Compound, Space group, Case, Method, Remark, Result
In0.1875Al0.375Ga0.4375As–SiGe (81.25% Ge) heterointerface grown on Al0.6875Ga0.3125As(001), -, -, ML-HSE06 with spin–orbit coupling, this method failed a lab check, band offset CBM(second layer) − CBM(first layer) -0.14 eV
amorphous As0.42Se0.22Te0.22Ga0.14, -, -, ML-DFT-HSE06, a learned potential made the glass, estimated electronic gap not counting tail states 1.66 eV
triclinic Cs3F17Pb5Th, P1, (11-2) surface, ML-DFT-r2SCAN, -, surface formation energy 0.27 J m-2
monoclinic InMnN5Sr2, P2_1, -, ML-r²SCAN+U, without LO-TO splitting, maximum zone-center phonon frequency (no LO-TO splitting) 1121 cm⁻¹
orthorhombic Li2SSe2Si, Cmc2_1, -, ML-DFT-r2SCAN, -, r2SCAN-calculated ε_inf 4.48
AgTaO3–LaGa0.5Sc0.5O3 heterointerface grown on NdGaO3(001), -, -, an ML model of a dielectric-dependent hybrid with spin–orbit coupling, this method failed a lab check, band offset VBM(first layer) − VBM(second layer) 0.80 eV
amorphous La46Ta34Si20 oxide, -, -, an ML model of a learned potential, -, density ρ 6.09 g/cm^3
tetragonal CCa2Ga3Pd4, P-4m2, -, ML-DFT-r2SCAN, -, plasma energy 4.02 eV
Pt3Sn (111) in contact with LiCl (001), -, -, ML-r²SCAN+rVV10 with HSE06 band edges, -, electron injection barrier 4.60 eV
triclinic C16H18K2N4O12V2, P-1, -, ML-r²SCAN+rVV10, -, bulk modulus B_0 21.2 GPa
rhombohedral C4Ca2Hg2Ta3, R-3m, (0001) surface, an ML model of the study of adsorption in HSE06+D4 (starting from r²SCAN's structures), -, energy change on oxygen adsorption using the HSE06 hybrid functional with Grimme's D4 dispersion 0.47 eV
Ta5B6 in contact with 3C-SiC (100), -, -, ML-r²SCAN with HSE06 band edges, this method failed a lab check, electron injection barrier 0.60 eV